# Learned estimates of DFT results for known or invented materials

crystal, symmetry, method, L* (CIELAB colour)
MgSc₄Y₅, P4₂/mmc, ML-DFT-r2SCAN, 75.8
BiCu₃Pt₂, P4/mmm, ML-DFT-r2SCAN, 83.6
La3ScRu2, C2/m, ML-DFT-r2SCAN, 77.7
KCo2SiC, I4mm, ML-DFT-r2SCAN, 69.6
AlZn₂PdSr, Imm2, ML-DFT-r2SCAN, 89.3
Ca₃Ba₈, C2/m, ML-DFT-r2SCAN, 81.7
NpPtKS₃, Cmcm, ML-DFT-r2SCAN, 59.4
Sc2Zr2PtAuZn2, P1, ML-DFT-r2SCAN, 77.2
CdPdSr, P2₁3, ML-DFT-r2SCAN, 79.9
YZrGa2, P4/mmm, ML-DFT-r2SCAN, 78.4
Ti₉Y₄Sb₂Se₄, P2₁, ML-DFT-r2SCAN, 74.7
V2BC, Cmcm, ML-DFT-r2SCAN, 77.6
Ca₂Ga₃Si₃Ag₂, P2/m, ML-DFT-r2SCAN, 75.1
Pt₂Ba₃Ge₄, C2/m, ML-DFT-r2SCAN, 70.3
Ni₁₇Fe₃Ge₄, P-62m, ML-DFT-r2SCAN, 83.1
Rh₂TbGe₂, I4/mmm, ML-DFT-r2SCAN, 75.4
Sc₂ClCo, Fm-3m, ML-DFT-r2SCAN, 72.8
Y2CuSe4, P21/m, ML-DFT-r2SCAN, 58.7
Mg9Zr3Ta2Rh12W2, Cmmm, ML-DFT-r2SCAN, 76.6
GaLa₄NTe, Cmcm, ML-r2SCAN+rVV10, 71.0
La2CdSnBi3, P-4m2, ML-r2SCAN+rVV10, 74.1
BiCdTi₈S₁₆, Cm, ML-r2SCAN+rVV10, 64.4
RhCaAs₂, Pnma, ML-DFT-r2SCAN, 72.1
AlNi₃Zr₂, P6₃/mmc, ML-DFT-r2SCAN, 82.1